Within ML-r²SCAN, C2Hf4Zr [Immm, #71] is found to have a predicted bandgap of 0.00 eV.
a TaGe2/6H-SiC(000-1) Schottky contact was studied in ML-r2SCAN with HSE06 band edges (remark: this method failed a lab check), where its n-type barrier height equals 1.61 eV.